Estimates, from a fitted model

As discussed, the ML-estimated static relative permittivity of Ni2Ge3O8 is 9.0.